Properties predicted by machine learning for possibly hypothetical materials (not first-principles results):

Be₄SiC₃ (#166) by ML-DFT-r2SCAN → bulk modulus 213 GPa
CaTm₂Se₄ (#62), Va_Se⁰ center, Se-rich regime by ML-DFT-r2SCAN → E_form 4.52 eV